* interface of SiGe (Ge fraction 0.5625) with SiSn (Sn fraction 0.03125) grown on Si(110): ML-HSE06 + SOC (remark: this method failed a lab check) valence band offset ΔE_v (positive if lower in Si₀.₉₆₈₇₅Sn₀.₀₃₁₂₅) 0.47 eV
* interface of Hg₀.₁₈₇₅Cd₀.₈₁₂₅S₀.₀₆₂₅Te₀.₉₃₇₅ with Hg₀.₆₂₅Zn₀.₃₁₂₅Cd₀.₀₆₂₅Te grown on Hg₀.₁₈₇₅Mg₀.₈₁₂₅Te(001): ML-HSE06 + SOC (remark: this method failed a lab check) valence band offset ΔE_v (positive if lower in Hg₀.₆₂₅Zn₀.₃₁₂₅Cd₀.₀₆₂₅Te) -0.24 eV
* interface of GaSb with In₀.₃₇₅Ga₀.₆₂₅As₀.₂₅Sb₀.₇₅ grown on GaSb(110): ML-HSE06 + SOC (remark: this method failed a lab check) valence band offset ΔE_v (positive if lower in In₀.₃₇₅Ga₀.₆₂₅As₀.₂₅Sb₀.₇₅) 0.06 eV
* interface of AlGaAs (Al fraction 0.1875) with MgS grown on GaAs₀.₆₈₇₅Sb₀.₃₁₂₅(001): ML-HSE06 + SOC (remark: this method failed a lab check) valence band offset ΔE_v (positive if lower in MgS) 2.40 eV
* interface of InAs with In₀.₂₅Al₀.₂₅Ga₀.₅Sb grown on InP(001): ML-HSE06 + SOC (remark: this method failed a lab check) valence band offset ΔE_v (positive if lower in In₀.₂₅Al₀.₂₅Ga₀.₅Sb) -0.71 eV
* interface of AlAsSb (Sb fraction 0.4375) with AlGaAs (Al fraction 0.4375) grown on InP(001): ML-HSE06 + SOC (remark: this method failed a lab check) valence band offset ΔE_v (positive if lower in Al₀.₄₃₇₅Ga₀.₅₆₂₅As) -0.01 eV
* Al0.875Ga0.125Sb/InAs0.625P0.375 on GaAs(001): ML-HSE06 + SOC (remark: this method failed a lab check) valence band offset ΔE_v (positive if lower in InAs₀.₆₂₅P₀.₃₇₅) 0.65 eV
* interface of In₀.₃₁₂₅Ga₀.₆₈₇₅As₀.₂₅Sb₀.₇₅ with InP grown on AlAs₀.₉₃₇₅P₀.₀₆₂₅(001): ML-HSE06 + SOC (remark: this method failed a lab check) valence band offset ΔE_v (positive if lower in InP) 1.32 eV
* interface of AlGaAs (Al fraction 0.4375) with SiGe (Ge fraction 0.46875) grown on GaAs(001): ML-HSE06 + SOC (remark: this method failed a lab check) valence band offset ΔE_v (positive if lower in Si₀.₅₃₁₂₅Ge₀.₄₆₈₇₅) -0.44 eV
* interface of SiGe (Ge fraction 0.25) with Si₀.₈₄₃₇₅Ge₀.₁₂₅Sn₀.₀₃₁₂₅ grown on Si₀.₇₅Ge₀.₂₅(001): ML-HSE06 + SOC (remark: this method failed a lab check) valence band offset ΔE_v (positive if lower in Si₀.₈₄₃₇₅Ge₀.₁₂₅Sn₀.₀₃₁₂₅) 0.01 eV
* interface of Al₀.₁₈₇₅Ga₀.₈₁₂₅As₀.₆₈₇₅P₀.₃₁₂₅ with GaAsP (P fraction 0.1875) grown on GaAs(110): ML-HSE06 + SOC (remark: this method failed a lab check) valence band offset ΔE_v (positive if lower in GaAs₀.₈₁₂₅P₀.₁₈₇₅) -0.14 eV
* Hg0.6875Zn0.1875Cd0.125Te/Hg0.125Cd0.875S0.125Te0.875 on CdTe(110): ML-HSE06 + SOC (remark: this method failed a lab check) valence band offset ΔE_v (positive if lower in Hg₀.₁₂₅Cd₀.₈₇₅S₀.₁₂₅Te₀.₈₇₅) 0.31 eV
* interface of InGaN (In fraction 0.0625) with InGaN (In fraction 0.1875) grown on Al₀.₁₈₇₅Ga₀.₈₁₂₅N(10−10): ML-HSE06 + SOC (remark: this method failed a lab check) valence band offset ΔE_v (positive if lower in In₀.₁₈₇₅Ga₀.₈₁₂₅N) -0.15 eV
* interface of AlN with InGaN (In fraction 0.125) grown on Al₀.₆₂₅Ga₀.₃₇₅N(0001): ML-HSE06 + SOC (remark: this method failed a lab check) valence band offset ΔE_v (positive if lower in In₀.₁₂₅Ga₀.₈₇₅N) -0.92 eV
* In0.9375Al0.0625P/GaSb on InAs0.6875P0.3125(110): ML-HSE06 + SOC (remark: this method failed a lab check) valence band offset ΔE_v (positive if lower in GaSb) -1.06 eV
* interface of AlAs with In₀.₄₃₇₅Al₀.₂₅Ga₀.₃₁₂₅P grown on In₀.₁₂₅Al₀.₈₇₅As(001): ML-HSE06 + SOC (remark: this method failed a lab check) valence band offset ΔE_v (positive if lower in In₀.₄₃₇₅Al₀.₂₅Ga₀.₃₁₂₅P) 0.02 eV
* interface of In₀.₅Al₀.₃₇₅Ga₀.₁₂₅As with In₀.₈₁₂₅Al₀.₁₂₅Ga₀.₀₆₂₅As₀.₈₇₅Sb₀.₁₂₅ grown on InAs(110): ML-HSE06 + SOC (remark: this method failed a lab check) valence band offset ΔE_v (positive if lower in In₀.₈₁₂₅Al₀.₁₂₅Ga₀.₀₆₂₅As₀.₈₇₅Sb₀.₁₂₅) -0.14 eV
* interface of Zn₀.₂₅Mg₀.₇₅S₀.₇₅Se₀.₂₅ with SiGe (Ge fraction 0.90625) grown on GaAs(110): ML-HSE06 + SOC (remark: this method failed a lab check) valence band offset ΔE_v (positive if lower in Si₀.₀₉₃₇₅Ge₀.₉₀₆₂₅) -2.43 eV
* interface of AlP with InGaP (In fraction 0.4375) grown on GaAs(110): ML-HSE06 + SOC (remark: this method failed a lab check) valence band offset ΔE_v (positive if lower in In₀.₄₃₇₅Ga₀.₅₆₂₅P) -0.45 eV
* GaAs/In0.125Ga0.875P on GaAs(001): ML-HSE06 + SOC (remark: this method failed a lab check) valence band offset ΔE_v (positive if lower in In₀.₁₂₅Ga₀.₈₇₅P) 0.32 eV
* Si/Si0.96875Ge0.03125 on In0.125Ga0.875As(001): ML-HSE06 + SOC (remark: this method failed a lab check) valence band offset ΔE_v (positive if lower in Si₀.₉₆₈₇₅Ge₀.₀₃₁₂₅) -0.02 eV
* In0.4375Ga0.5625P/Hg0.125Mg0.875S on In0.375Ga0.625As(001): ML-HSE06 + SOC (remark: this method failed a lab check) valence band offset ΔE_v (positive if lower in Hg₀.₁₂₅Mg₀.₈₇₅S) 1.53 eV
* interface of Al₀.₃₇₅Ga₀.₆₂₅P₀.₀₆₂₅Sb₀.₉₃₇₅ with In₀.₆₈₇₅Al₀.₃₁₂₅As₀.₈₇₅Sb₀.₁₂₅ grown on CdSe(110): ML-HSE06 + SOC (remark: this method failed a lab check) valence band offset ΔE_v (positive if lower in In₀.₆₈₇₅Al₀.₃₁₂₅As₀.₈₇₅Sb₀.₁₂₅) 0.41 eV
* interface of AlAsP (P fraction 0.1875) with AlGaAs (Al fraction 0.0625) grown on In₀.₄₃₇₅Al₀.₅₆₂₅As(110): ML-HSE06 + SOC (remark: this method failed a lab check) valence band offset ΔE_v (positive if lower in Al₀.₀₆₂₅Ga₀.₉₃₇₅As) -0.56 eV